{"compound": "non-crystalline Al–Sr–Si–O (27 at.% Al, 9.4 at.% Sr, 4.5 at.% Si and 59 at.% O)", "method": "ML-r2SCAN+rVV10", "remark": "a learned potential made the glass", "average cation CN": 4.85}
{"compound": "non-crystalline Si–Hf–Zr–Sc–O (14.9 at.% Si, 9.5 at.% Hf, 6.8 at.% Zr, 2.7 at.% Sc and 66.2 at.% O)", "method": "ML-r2SCAN+rVV10", "remark": "a learned potential made the glass", "average cation CN": 5.15}
{"compound": "non-crystalline Hf–La–Y–O (16.5 at.% Hf, 10.3 at.% La, 9.9 at.% Y and 63.3 at.% O)", "method": "ML-r2SCAN+rVV10", "remark": "a learned potential made the glass", "average cation CN": 6.47}
{"compound": "non-crystalline La–Zr–Hf–O (21.4 at.% La, 8.5 at.% Zr, 7 at.% Hf and 63.1 at.% O)", "method": "ML-r2SCAN+rVV10", "remark": "a learned potential made the glass", "average cation CN": 6.58}
{"compound": "non-crystalline Si–Ge–O–N (20.6 at.% Si, 14.3 at.% Ge, 55.3 at.% O and 9.8 at.% N)", "method": "ML-r2SCAN+rVV10", "remark": "a learned potential made the glass", "average cation CN": 4.03}
{"compound": "non-crystalline Si–B–Mg–O–N (33.1 at.% Si, 2.7 at.% B, 2.3 at.% Mg, 40.9 at.% O and 21.1 at.% N)", "method": "ML-r2SCAN+rVV10", "remark": "a learned potential made the glass", "average cation CN": 3.93}
{"compound": "amorphous In75Si14Se11 oxide", "method": "ML-r2SCAN+rVV10", "remark": "a learned potential made the glass", "average cation CN": 5.28}
{"compound": "non-crystalline Zn–Si–O–N (43.6 at.% Zn, 8.3 at.% Si, 24.1 at.% O and 24.1 at.% N)", "method": "ML-r2SCAN+rVV10", "remark": "a learned potential made the glass", "average cation CN": 4.05}
{"compound": "non-crystalline Al–In–O (36.8 at.% Al, 3.2 at.% In and 60 at.% O)", "method": "ML-r2SCAN+rVV10", "remark": "a learned potential made the glass", "average cation CN": 4.70}
{"compound": "amorphous Bi55Ga26Nb14Al5 oxide", "method": "ML-r2SCAN+rVV10", "remark": "a learned potential made the glass", "average cation CN": 5.05}
{"compound": "non-crystalline W–O–N (29.4 at.% W, 35.3 at.% O and 35.3 at.% N)", "method": "ML-r2SCAN+rVV10", "remark": "a learned potential made the glass", "average cation CN": 5.10}
{"compound": "non-crystalline Zn–Ga–Sn–O (23.6 at.% Zn, 10.3 at.% Ga, 9 at.% Sn and 57.1 at.% O)", "method": "ML-r2SCAN+rVV10", "remark": "a learned potential made the glass", "average cation CN": 4.68}
{"compound": "non-crystalline B–Zn–Pb–O (26.1 at.% B, 13.5 at.% Zn, 3.9 at.% Pb and 56.5 at.% O)", "method": "ML-r2SCAN+rVV10", "remark": "a learned potential made the glass", "average cation CN": 3.81}
{"compound": "non-crystalline Si–Zr–Ti–O (20.7 at.% Si, 8.7 at.% Zr, 4 at.% Ti and 66.7 at.% O)", "method": "ML-r2SCAN+rVV10", "remark": "a learned potential made the glass", "average cation CN": 4.54}
{"compound": "non-crystalline Sn–Si–Ga–O (17 at.% Sn, 9.4 at.% Si, 8.3 at.% Ga and 65.3 at.% O)", "method": "ML-r2SCAN+rVV10", "remark": "a learned potential made the glass", "average cation CN": 5.01}
{"compound": "amorphous In62Si26Sn12 oxide", "method": "ML-r2SCAN+rVV10", "remark": "a learned potential made the glass", "average cation CN": 5.24}
{"compound": "non-crystalline Hf–La–Zr–O–N (14.3 at.% Hf, 13.1 at.% La, 12.3 at.% Zr, 34.3 at.% O and 25.9 at.% N)", "method": "ML-r2SCAN+rVV10", "remark": "a learned potential made the glass", "average cation CN": 5.92}
{"compound": "amorphous Nb39La24Bi20Si17 oxide", "method": "ML-r2SCAN+rVV10", "remark": "a learned potential made the glass", "average cation CN": 5.79}
{"compound": "non-crystalline Ga–W–Si–In–O (16.4 at.% Ga, 7.5 at.% W, 6.5 at.% Si, 3.8 at.% In and 65.8 at.% O)", "method": "ML-r2SCAN+rVV10", "remark": "a learned potential made the glass", "average cation CN": 4.59}
{"compound": "non-crystalline Y–Ta–O (20.3 at.% Y, 14.1 at.% Ta and 65.6 at.% O)", "method": "ML-r2SCAN+rVV10", "remark": "a learned potential made the glass", "average cation CN": 6.42}
{"compound": "non-crystalline Al–B–Mg–O–N (26.9 at.% Al, 14.4 at.% B, 5.1 at.% Mg, 26.8 at.% O and 26.8 at.% N)", "method": "ML-r2SCAN+rVV10", "remark": "a learned potential made the glass", "average cation CN": 3.89}
{"compound": "amorphous Zr69Hf31 oxynitride with 11% N", "method": "ML-r2SCAN+rVV10", "remark": "a learned potential made the glass", "average cation CN": 6.40}
{"compound": "non-crystalline Ga–Nb–In–Zn–O (11.9 at.% Ga, 10 at.% Nb, 9.3 at.% In, 5.9 at.% Zn and 62.8 at.% O)", "method": "ML-r2SCAN+rVV10", "remark": "a learned potential made the glass", "average cation CN": 5.10}
{"compound": "amorphous Zr63Y37 oxynitride with 40% N", "method": "ML-r2SCAN+rVV10", "remark": "a learned potential made the glass", "average cation CN": 5.87}